Machine-learning estimates, not calculations

ML-HSE06 run on gallium nitride, complex formed by gallium on the nitrogen site and a carbon dopant on a nitrogen site finished: binding energy (positive if they attract) (C_N(-1) + Ga_N(+1) → C_N–Ga_N(0)) = 1.28 eV
surrogate HSE06 run on gallium arsenide, complex formed by a tantalum dopant on a gallium site and gallium on the arsenic site (remark: shallow levels aren't counted) finished: transition level above valence band (+1/0) = 0.18 eV
surrogate HSE06 run on monoclinic zirconia, diffusion of interstitial cobalt, +3 charge state finished: migration barrier = 3.37 eV
estimated HSE06 run on 2H-tungsten disulfide (P6_3/mmc), complex formed by a phosphorus dopant on a tungsten site and a phosphorus dopant on a sulfur site (remark: shallow levels aren't counted) finished: transition level above valence band (-1/-2) = 0.93 eV
estimated HSE06 run on 4H-SiC (P63mc), Si on C's site next to vanadium (V, which isn't a vacancy) on C's site (remark: shallow levels aren't counted) finished: transition level above valence band (+1/0) = 1.9 eV
ML-HSE06 run on beta-gallium oxide, complex formed by the oxygen self-interstitial and a sulfur dopant on an oxygen site finished: binding energy (positive if they attract) (S_O(+4) + O_i(0) → S_O–O_i(+4)) = 2.26 eV
surrogate HSE06 run on 2H-molybdenum disulfide, complex formed by a silicon dopant on a sulfur site and a rhenium dopant on a molybdenum site finished: binding energy (positive if they attract) (between neutral defects) = 1.19 eV
ML-predicted r2SCAN run on θ-alumina, diffusion of interstitial carbon, neutral finished: migration barrier = 1.5 eV
estimated HSE06 run on ferroelectric orthorhombic hafnium oxide, complex formed by a vacancy on the oxygen sublattice and a tin dopant on a hafnium site (remark: shallow levels aren't counted) finished: transition level above valence band (+2/0) = 3.29 eV
ML-estimated HSE06 run on α-quartz SiO2 (P3221), Br on O's site next to interstitial F (remark: shallow levels aren't counted) finished: transition level above valence band (+1/0) = 0.67 eV
ML-predicted HSE06 run on cubic scandium oxide, complex formed by a copper interstitial and a beryllium dopant on a scandium site finished: binding energy (positive if they attract) (Be_Sc(-1) + Cu_i(-1) → Be_Sc–Cu_i(-2)) = 0.83 eV
surrogate r2SCAN run on YF3 (Pnma), Au migration by the interstitial mechanism, orthorhombic, charge +1 finished: migration barrier = 1.18 eV
surrogate HSE06 run on HZO (Pc), complex formed by a tantalum dopant on a hafnium site and a bromine dopant on an oxygen site, ordered alloy phase finished: binding energy (positive if they attract) (between neutral defects) = 0.79 eV
ML-HSE06 run on zinc-blende SiGe, complex formed by a potassium interstitial and an yttrium dopant on a silicon site, ordered alloy phase finished: binding energy (positive if they attract) (between neutral defects) = 1.45 eV
ML-r2SCAN run on wurtzite beryllium oxide, diffusion of interstitial niobium, +1 charge state finished: migration barrier = 1.44 eV
estimated HSE06 run on zircon (ZrSiO4), complex formed by a lithium interstitial and an arsenic dopant on an oxygen site finished: binding energy (positive if they attract) (As_O(-1) + Li_i(+1) → As_O–Li_i(0)) = 0.83 eV
ML-predicted HSE06 run on wurtzite AlN (P63mc), O on N's site next to interstitial Ni (remark: shallow levels aren't counted) finished: transition level above valence band (+1/0) = 4.61 eV
surrogate HSE06 run on hexagonal lanthanum oxide (P-3m1), complex formed by oxygen on the lanthanum site and a carbon dopant on an oxygen site finished: binding energy (positive if they attract) (between neutral defects) = 5 eV
surrogate HSE06 run on indium phosphide, complex formed by a hafnium dopant on an indium site and an arsenic dopant on an indium site finished: binding energy (positive if they attract) (As_In(+2) + Hf_In(+1) → As_In–Hf_In(+3)) = -0.52 eV
surrogate HSE06 run on cubic boron arsenide, complex formed by a sodium interstitial and a molybdenum dopant on a boron site finished: binding energy (positive if they attract) (Mo_B(+1) + Na_i(+1) → Mo_B–Na_i(+2)) = -0.01 eV
surrogate HSE06 run on rhombohedral LaAlO3 (R-3c), C on La's site next to Sr on La's site (remark: shallow levels aren't counted) finished: transition level above valence band (+1/0) = 0.63 eV
ML-r2SCAN run on germanium, diffusion of germanium-site palladium via germanium vacancies, +1 charge state finished: migration barrier = 0.86 eV
estimated HSE06 run on hexagonal germanium dioxide, complex formed by a potassium interstitial and an aluminum dopant on a germanium site finished: binding energy (positive if they attract) (Fermi level at the host's own trapped hole's level) = -0.04 eV
ML-estimated HSE06 run on tetragonal rutile tin dioxide, complex formed by a manganese dopant on a tin site and a magnesium dopant on a tin site finished: binding energy (positive if they attract) (Fermi level at the conduction band's bottom) = -0.14 eV